These calculated values have been blurred a little, so none is exact

[approximate HSE06] alpha-Al2O3 (space group R-3c), Hf_Al–Zr_Al: transition level ε(-1/-2) measured from the VBM = 7.41 eV
[approximate HSE06] cubic ZnS, V_S–V_S: pair binding energy (Fermi energy at mid-gap, > 0 is attractive) = -0.01 eV
[approximate HSE06] wurtzite GaN (space group P6_3mc), Sn_Ga–V_Ga: pair binding energy (neutral pair from neutral constituents, > 0 is attractive) = 2.82 eV
[approximate HSE06] baddeleyite-type HfO2, Ca_Hf–H_i (remark: the host may rearrange around Ca_Hf–H_i(+2); the host may rearrange around Ca_Hf–H_i(+1)): transition level ε(+2/+1) measured down from the CBM = 5.86 eV
[approximate HSE06] zinc-blende SiGe (space group F-43m), C on Si's site next to a vacancy of Ge, an ordered alloy (remark: C_Si–v_Ge(0) can rearrange into a lower defect; C_Si(0) can rearrange into a lower defect; v_Ge(0) can rearrange into a lower defect): pair binding energy (Fermi energy at the valence band edge, > 0 is attractive) = 0.08 eV
[approximate HSE06] beta-Ga2O3 (space group C2/m), C_O–F_O: pair binding energy (neutral pair from neutral constituents, > 0 is attractive) = 1.44 eV
[approximate r2SCAN] orthorhombic Si2N2O (space group Cmc2_1), Cl_i diffusion, +1 charge state: migration energy (Em) parallel to [0 0 1] = 0.79 eV
[approximate r2SCAN] wurtzite BeO (space group P6_3mc), S_i diffusion, +2 charge state: migration energy (Em) parallel to [1 1 0] = 0.65 eV
[approximate HSE06] tetragonal HfSiO4 (space group I4_1/amd), B_Si–F_O: pair binding energy (neutral pair from neutral constituents, > 0 is attractive) = 6.85 eV
[approximate r2SCAN] bulk 2H-MoS2 (space group P6_3/mmc), Pt_i diffusion, neutral (remark: r2SCAN's barrier changed by -0.10 eV from the smaller supercell to the larger, so it may not be converged in the cell's size): migration barrier in the (0 0 1) plane = 0.89 eV
[approximate HSE06] low quartz (SiO2), Mg_Si–Na_i (remark: the host may rearrange around Mg_Si–Na_i(-3); Mg_Si–Na_i(-3) may not be converged; at or just beyond a band edge in HSE06): transition level ε(-1/-3) measured from the VBM = 8.33 eV
[approximate r2SCAN] zinc blende ZnTe (space group F-43m), vacancy-assisted diffusion of substitutional indium on zinc sites, -1 charge state: ΔEm for 3D migration = 0.72 eV
[approximate HSE06] monoclinic HfZrO4 (space group Pc), C_O–Mg_Hf, ordered alloy: transition level ε(-1/-2) measured from the VBM = 3.54 eV
[approximate HSE06] 4H-SiC (space group P63mc), P on C's site next to a vacancy of C: pair binding energy (neutral pair from neutral constituents, > 0 is attractive) = 1.85 eV
[approximate HSE06] wurtzite ZnO (space group P6_3mc), Li_Zn–Si_Zn (remark: a level of Li_Zn(0) may be missing; Li_Zn probably holds its hole too weakly here): pair binding energy (Fermi energy at the valence band edge, > 0 is attractive) = 0.71 eV
[approximate r2SCAN] orthorhombic NiSi (space group Pnma), vacancy-assisted diffusion of substitutional palladium on nickel sites: ΔEm for 3D migration = 2.36 eV